Task: estimate the ML-r2SCAN result for amorphous SiO2/HfO2 with an oxide layer of 75% Sm and 25% Zr (remark: a learned potential made the glass; this method failed a lab check; the HfO2 is largely crystalline).
Answer: ΔVT -0.40 V

Task: estimate the ML-r2SCAN on a learned potential's paths result for O migration by the vacancy mechanism in Ra7SrTi8O24 (space group I4mm) (charge: -2, path: the easiest).
Answer: activation energy for migration 0.7 eV

Task: estimate the ML-r2SCAN, quasi-harmonic to first order result for TmW2O4 (space group Cmcm).
Answer: r²SCAN orientation-averaged coefficient of linear thermal expansion at 300 K 5 ×10⁻⁶ K⁻¹

Q: What does ML-r2SCAN give for ScY2Ac3Se9 (space group P-42m, No. 111)?
A: The predicted VBM–CBM gap is 1.4 eV.

Q: What does an ML model of a dielectric-dependent hybrid+SOC give for NaTa0.5Sb0.5O3/BaTiO3 on CaZr0.5Ge0.5O3(001) (remark: this method failed a lab check)?
A: The VBO (first layer − the second layer) is -1.1 eV.

Q: What does ML-HSE06+D3 give for Re3H2F17 (space group R-3m, No. 166)?
A: The predicted VBM–CBM gap is 2.2 eV.

Q: What does an ML model of a learned potential give for amorphous Sb93Sc7 oxynitride with 36% N?
A: The mass per unit volume is 5.1 g/cc.

Q: What does ML-r2SCAN+rVV10 give for TiSb2(101) [I4/mcm]/KYS2(10-14) [R-3m] (remark: this method failed a lab check)?
A: The work of separation (WoS) is 0.6 J/m².

Task: estimate the ML-HSE06+SOC result for Ge/Al0.5Ga0.5As0.8125Sb0.1875 on Si0.25Ge0.75(001) (remark: this method failed a lab check).
Answer: CBO (second layer − the first layer) 0.2 eV

Task: estimate the ML-r2SCAN with HSE06 band edges result for a film of Hf2Pd on Si(001) (remark: this method failed a lab check).
Answer: ΦBn 0.3 eV

Task: estimate the ML-r2SCAN+rVV10 result for R-3m Sr3P2O8(0001) on Fm-3m SnTe(111) (remark: this method failed a lab check).
Answer: work of separation (WoS) 0.5 J/m²

Task: estimate the ML-r2SCAN result for La6Sc4O15 (space group R3, No. 146).
Answer: shear modulus G 63 GPa

Q: What does ML-r2SCAN+rVV10 give for HfAg4Te4 (space group I-42m, No. 121)?
A: The electron band mass is 0.8 m_e.

Q: What does ML-r2SCAN+U give for KCe(SO4)2·H2O (space group P21/c, No. 14)?
A: The electron band mass is 48 m_e.

Task: estimate the ML-r2SCAN result for Cu2PtHf3Si3 (space group P-62m, No. 189).
Answer: shear modulus G 89 GPa

Q: What does ML-r2SCAN+rVV10 with HSE06 band edges give for the SnO2(100) [P42/mnm]/CdAs2O6(10-10) [P-31m] interface?
A: The VBO (film − the substrate) is 0.5 eV.